Machine-learning estimates, not calculations

Compound, Functional, Remark, Interfacial work of separation [J m⁻²]
Tb2O2Te(101) [I4/mmm] on top of BaZnO2(10-10) [P3121], surrogate r2SCAN+rVV10, -, 1.71
Nb4O5(201) [P42/nmc] on top of ScPO4(100) [I41/amd], surrogate r2SCAN+rVV10, this method failed a lab check: work of separation, 1.52